formula & space group & method & Debye temperature [K] \\
\hline
copper aluminum chromium selenide (CuAlCr$_4$Se$_8$) & F$\bar{4}$3m, cubic & ML-r²SCAN & 325 \\